1. Cr8Ir (I4/mmm), (110) surface: ML-RPBE H adsorption energy (RPBE) -0.71 eV
2. Mn$_5$Co (No. 8), (20$\bar{1}$)-oriented surface: an ML model of the study of adsorption in HSE06 (starting from r²SCAN's structures) E$_{ad}$ of H using HSE06 -0.74 eV